Estimated by a model fitted to DFT

compound  symmetry  system  theory  result
wurtzite GaN  -  As on N's site next to interstitial Cl  ML-predicted HSE06  neutral binding energy 0.25 eV
zincblende AsGa  F-43m  pair made of the vanadium interstitial and As-site N  ML-estimated HSE  binding energy E_b for N_As^0 + vanadium_i^0 ⇌ (N_As–vanadium_i)^0 (energy cost of separating the pair) 0.5 eV
h-BN  P63/mmc  nearest-neighbor pair of Br substituting for N and Be in place of one B atom  ML-estimated HSE06  E_B (neutral) 4.62 eV
m-HfO2  -  Cd_Hf-Mo_Hf pair  ML-estimated HSE06  charge-conserving binding energy for Cd_Hf(-1) + Mo_Hf(+2) → Cd_Hf–Mo_Hf(+1) 0.73 eV
Si-I  -  nearest-neighbour pair of the Cr interstitial and one Bi atom in place of a host Si atom  estimated HSE06  pair binding energy for a Fermi level at mid-gap -0.27 eV
wurtzite AlN  -  As on N's site next to S on N's site  surrogate HSE06  energy released by the reaction As_N(0) + S_N(+1) → As_N–S_N(+1) -0.03 eV
α-quartz SiO2  -  yttrium at a silicon site next to a lithium atom at an interstitial site  surrogate HSE06  binding energy for E_F pinned at the conduction band's bottom 0.16 eV
diamond-cubic Ge  Fd-3m  Cr on Ge's site next to Sb on Ge's site  surrogate HSE06  neutral-state association energy 0.2 eV
beta-Ga2O3  C2/m  interstitial Co next to interstitial vanadium (V, which isn't a vacancy)  ML-estimated HSE06  binding energy for Co_i^+1 + vanadium_i^0 -> (Co_i-vanadium_i)^+1 (positive means attraction) 0.4 eV
C  Fd-3m  Mn on C's site next to interstitial C  surrogate HSE06  binding energy (positive if they attract) (Mn_C(+1) + C_i(0) → Mn_C–C_i(+1)) 4.08 eV
zinc-blende CdTe  -  substitutional Si on the Cd site and the Ti_Cd substitutional defect on neighbouring sites  ML-predicted HSE06  stabilization energy of the pair in Si_Cd(+2) + Ti_Cd(+1) → Si_Cd–Ti_Cd(+3) -0.33 eV
zinc-blende SiGe  F-43m  1NN complex of a single Co interstitial with the Ni interstitial, an ordered alloy  estimated HSE06  binding energy of the neutral pair 0.27 eV
Hf0.5Zr0.5O2 in hafnia's polar orthorhombic form, with Hf and Zr in alternate (001) planes  -  complex of a Be atom occupying a Hf site and Y in place of one Hf atom  estimated HSE06  complex binding energy, Be_Hf(-2) + Y_Hf(-1) → Be_Hf–Y_Hf(-3) -0.05 eV
bixbyite In2O3  -  Al on In's site next to S on O's site  ML-HSE06  complex binding energy, Al_In(0) + S_O(+6) → Al_In–S_O(+6) 1.15 eV
bulk 2H-MoS2  -  Hf at a site normally held by Mo adjacent to the Ti_Mo substitutional defect  surrogate HSE06  binding energy of the complex formed via Hf_Mo(-2) + Ti_Mo(-1) → Hf_Mo–Ti_Mo(-3) -0.69 eV
cuprite Cu2O  -  Mg on Cu's site next to interstitial Li  estimated HSE06  binding energy at E_F = mid-gap -0.56 eV
zinc-blende GaP  F-43m  C-on-P substitution as a nearest neighbour of an extra Li atom between lattice sites  ML-predicted HSE06  equilibrium binding energy at the valence band's top 0.48 eV
rutile TiO2  P42/mnm  extra Be atom between lattice sites as a nearest neighbour of P substituting for Ti  ML-estimated HSE06  E_B (neutral) 0.71 eV
4H-SiC  -  O at a site normally held by C in the first coordination shell of F substituting for C  ML-estimated HSE06  reaction energy gain for F_C(+1) + O_C(+1) → F_C–O_C(+2) 0.57 eV
monoclinic ZrO2  -  complex of C at a Zr site and a missing Zr atom  ML-estimated HSE06  binding energy (positive if they attract) (C_Zr(0) + v_Zr(-1) → C_Zr–v_Zr(-1)) 1.25 eV
cubic BAs  F-43m  Mg on B's site next to Ti on B's site  ML-HSE06  Fermi-level-dependent binding energy at the valence band's top 0.49 eV
argutite (GeO2)  -  B_Ge-H_i complex  ML-predicted HSE06  complex binding energy, B_Ge(-1) + H_i(+1) → B_Ge–H_i(0) 1.15 eV
corundum (Al2O3)  -  As on Al's site next to interstitial Cu  ML-estimated HSE06  binding energy of the complex formed via As_Al(+2) + Cu_i(+1) → As_Al–Cu_i(+3) -0.56 eV
crystalline InGaZnO4, with Ga and Zn ordered in rows  -  Zn_Ga-Zr_In complex  estimated HSE06  binding energy (positive if they attract) (Zn_Ga(-1) + Zr_In(+1) → Zn_Ga–Zr_In(0)) 0.39 eV
sinoite (Si2N2O)  -  first-neighbour pair formed by Ti on the Si sublattice and an empty N lattice site  estimated HSE06  complex binding energy, Ti_Si(0) + v_N(+3) → Ti_Si–v_N(+3) 0.53 eV
wurtzite ZnO  -  substitutional Cl on the O sublattice next to a Zn interstitial  estimated HSE06  energy released by the reaction Cl_O(+1) + Zn_i(+2) + 2 e⁻ → Cl_O–Zn_i(+1) -0.62 eV
fluorite CeO2  -  I on O's site next to P on O's site  ML-estimated HSE06  binding energy for I_O(+1) + P_O(+1) → I_O–P_O(+2) 0.92 eV
HfSiO4  I41/amd  substitutional Ga on the Hf site adjacent to substitutional Al on the Hf site  estimated HSE06  association energy for Al_Hf(0) + Ga_Hf(-1) → Al_Hf–Ga_Hf(-1) 0.37 eV